Approximate values from a learned model for materials that may not exist:

## C$_{7}$H$_{13}$NO$_{8}$ (space group P$\bar{1}$)
ML-r²SCAN and HSE06 results
static dielectric constant κ: 4.32

## TiMg$_{2}$OF$_{6}$ (space group Cc)
ML-DFT (r2SCAN) results
static dielectric constant κ: 7.7

## CaNiGe2O6 (space group P21/c)
ML-r²SCAN and HSE06 results
static dielectric constant κ: 9.2

## SnZr$_{7}$O$_{16}$ (space group P1)
ML-r²SCANh results
static dielectric constant κ: 21.9

## V3O4 (space group Fd-3m)
ML-PBEsol+U results
static dielectric constant κ: 16.1

## VTiSr$_{3}$O$_{7}$ (space group I4mm)
ML-r²SCAN+U and PBEsol+U results
static dielectric constant κ: 76

## TaCoSr$_{2}$O$_{6}$ (space group Fm$\bar{3}$m)
ML-DFT (r2SCAN) results
static dielectric constant κ: 21.0

## BeGe2 (space group C2/c)
ML-DFT (r2SCAN) results
static dielectric constant κ: 15.9

## SrB$_{6}$O$_{10}$ (space group P2$_{1}$/c)
ML-DFT (r2SCAN) results
static dielectric constant κ: 5.64

## La$_{2}$Co$_{2}$Si$_{2}$Ir$_{3}$O$_{16}$ (space group P$\bar{1}$)
ML-DFT (r2SCAN) results
static dielectric constant κ: 20.0

## IrCa$_{7}$N$_{6}$ (space group C2/m)
ML-DFT (r2SCAN) results
static dielectric constant κ: 18.9

## Fe$_{2}$Ti$_{2}$GeO$_{7}$ (space group P$\bar{3}$m1)
ML-r²SCAN+U and HSE06 results
static dielectric constant κ: 16.6

## Sr2Zn7F18 (space group P-1)
ML-DFT (r2SCAN) results
static dielectric constant κ: 10.0

## V$_{2}$CaO$_{6}$ (space group Pbcn)
ML-DFT (r2SCAN) results
static dielectric constant κ: 21.7

## Cu4GeP8 (space group I41/a)
ML-DFT (r2SCAN) results
static dielectric constant κ: 16.0

## Ta$_{3}$LiS$_{8}$ (space group C2/c)
ML-DFT (r2SCAN) results
static dielectric constant κ: 26.5

## Ni$_{3}$MnNa$_{4}$O$_{8}$ (space group Pm)
ML-r²SCAN+U, with HSE06's ε∞ results
static dielectric constant κ: 10.8

## Pr2VO4(AsO4) (space group I-4m2)
ML-DFT (r2SCAN) results
static dielectric constant κ: 10.2

## CrAl$_{3}$Y$_{4}$O$_{12}$ (space group Cm)
ML-r²SCAN, with HSE06's ε∞ results
static dielectric constant κ: 15.1

## TaPtSbO$_{6}$ (space group P4$_{2}$nm)
ML-r²SCAN+U and PBEsol+U results
static dielectric constant κ: 18.6

## BeHCl (space group Immm)
ML-r²SCAN and r²SCAN+rVV10 results
static dielectric constant κ: 4.22

## Zn$_{2}$CaGeO$_{5}$ (space group R32)
ML-DFT (r2SCAN) results
static dielectric constant κ: 11.5

## CsH$_{3}$P$_{2}$O$_{6}$ (space group P2$_{1}$)
ML-DFT (r2SCAN) results
static dielectric constant κ: 5.79

## SiAs$_{4}$O$_{12}$ (space group C2/m)
ML-hybrid DFT (HSE06) results
static dielectric constant κ: 9.5

## Mn2IF3 (space group P-31m)
ML-r²SCAN+U and HSE06 results
static dielectric constant κ: 9.1

## LiSbO$_{3}$ (space group R3c)
ML-hybrid DFT (HSE06) results
static dielectric constant κ: 12.2

## Rb3IrO4 (space group I4/mmm)
ML-r²SCAN+U and PBEsol+U results
static dielectric constant κ: 10.6

## IrSrF$_{6}$ (space group P1)
ML-r²SCAN and HSE06 results
static dielectric constant κ: 6.9

## Li$_{4}$GeIrO$_{6}$ (space group P2$_{1}$)
ML-r²SCAN and r²SCAN+rVV10 results
static dielectric constant κ: 10.9

## Bi$_{2}$CuO$_{7}$S (space group C2/c)
ML-DFT (r2SCAN) results
static dielectric constant κ: 23.0

## Na$_{2}$Si$_{2}$O$_{5}$ (space group P2$_{1}$)
ML-r²SCAN and HSE06 results
static dielectric constant κ: 5.03

## Ca$_{4}$BaTe$_{5}$ (space group C2/m)
ML-r²SCAN and r²SCAN+rVV10 results
static dielectric constant κ: 11.7